Surrogate-model predictions

crystal & space group & system & theory & remark & result \\
\hline
GaAs & - & complex formed by interstitial Li and a Lu dopant on a Ga site & ML-estimated hybrid DFT (HSE06) & - & E$_{b}$ (($\mathrm{Lu_{Ga}}$-$\mathrm{Li_{i}}$)$^{+}$ formed from $\mathrm{Lu_{Ga}}^{0}$ + $\mathrm{Li_{i}}^{+}$, energy released on pairing) 0.09 eV \\
monoclinic HfO$_{2}$ & - & interstitial B ($\mathrm{B_{i}}$) diffusion, 1- charge state & ML-DFT (r2SCAN) & - & migration barrier 1.73 eV \\
4H-SiC & - & interstitial In ($\mathrm{In_{i}}$) diffusion, 3+ charge state & surrogate DFT (r2SCAN) & - & migration barrier 2.35 eV \\
beta-Ga2O3 & C2/m & Y on Ga's site next to Zn on Ga's site & estimated hybrid DFT (HSE06) & shallow levels aren't counted & ε(+/0) − E$_{v}$ 0.67 eV \\
GaN & - & complex formed by interstitial F and interstitial Be & estimated hybrid DFT (HSE06) & - & E$_{b}$ (($\mathrm{Be_{i}}$-$\mathrm{F_{i}}$)$^{+}$ formed from $\mathrm{Be_{i}}^{2+}$ + $\mathrm{F_{i}}^{-}$, energy released on pairing) 1.62 eV \\
monoclinic ZrO$_{2}$ & - & complex formed by interstitial Cl and a F dopant on an O site & ML-estimated hybrid DFT (HSE06) & shallow levels aren't counted & ε(0/-) − E$_{v}$ 5.16 eV \\
low quartz (SiO$_{2}$) & - & complex formed by a Zr dopant on a Si site and a Fe dopant on a Si site & surrogate hybrid DFT (HSE06) & - & E$_{b}$ (($\mathrm{Fe_{Si}}$-$\mathrm{Zr_{Si}}$)$^{0}$ formed from $\mathrm{Fe_{Si}}^{0}$ + $\mathrm{Zr_{Si}}^{0}$, energy released on pairing) 0.3 eV \\
β-Si3N4 & P63/m & Nb on Si's site next to Y on Si's site & ML-predicted hybrid DFT (HSE06) & - & E$_{b}$ (neutral defects, energy released on pairing) 3.21 eV \\
diamond cubic Si & Fd-3m & N on Si's site next to interstitial Si & ML-hybrid DFT (HSE06) & - & E$_{b}$ (neutral defects, energy released on pairing) 3.06 eV \\
c-In$_{2}$O$_{3}$ & - & complex formed by a Li dopant on an In site and a Cl dopant on an O site & ML-estimated hybrid DFT (HSE06) & - & E$_{b}$ (($\mathrm{Cl_{O}}$-$\mathrm{Li_{In}}$)$^{2+}$ formed from $\mathrm{Cl_{O}}^{+}$ + $\mathrm{Li_{In}}^{+}$, energy released on pairing) 0.73 eV \\